The numbers that follow are not calculations or measurements: all are machine-learned estimates of what the specified method would give. Some random noise has been added.

Applied to a single Cu interstitial in the interfacial region of TiC (rock salt)/Si (111) (remark: an idealized interface), surrogate r2SCAN gives the solute segregation energy (energy with the dopant at its preferred interface site less that with it in the semiconductor) as about -1.47 eV.
Surrogate r2SCAN | Te on a host lattice site at the Ca/Si (111) interface (remark: an idealized interface) | interfacial dopant segregation energy | -1.1 eV
The short answer is that the surrogate r2SCAN minimum segregation energy (interface minus semiconductor interior, at the most favourable site) for a single Fe interstitial at the plane of contact between a-Zn₀.₇Zr₀.₃O₁.₃ and Si (100) (remark: an idealized interface; a learned potential made the glass) is about -1.32 eV.
With exchange and correlation described by surrogate r2SCAN, the interfacial segregation energy for one Cl atom in an interstitial position at the junction of Bi and Ge (100) (remark: an idealized interface) is -3.0 eV.
Property: bulk-to-interface transfer energy (dopant energy at the best interface site minus that in the semiconductor); system: the Er₃Si₅/Si (110) interface with B on a host lattice site (remark: an idealized interface); surrogate r2SCAN value: -0.1 eV.
Within surrogate r2SCAN, the minimum segregation energy (interface minus semiconductor interior, at the most favourable site) for P at a site normally held by Si at the interface of Si (100) with an overlayer of Y₂Au (remark: an idealized interface) comes to -1.6 eV.
Estimated bulk-to-interface transfer energy (dopant energy at the best interface site minus that in the semiconductor) for one Ag atom in an interstitial position at the junction of Bi (arsenic type) and Si (111) (remark: an idealized interface) (surrogate r2SCAN): -2.36 eV.
The surrogate r2SCAN prediction for the dopant segregation energy of interstitial Zr in the interfacial region of a-Tm₀.₇Al₀.₃O₀.₉₁N₀.₃₉/SiGe₃ (001) (remark: an idealized interface; a learned potential made the glass) is -6.5 eV.
According to surrogate r2SCAN, the segregation energy (final minus initial energy as the dopant leaves the semiconductor interior for the best interface site) for an extra Zr atom between lattice sites at the interface between W (bcc) and Ge (100) (remark: an idealized interface) equals about -2.5 eV.
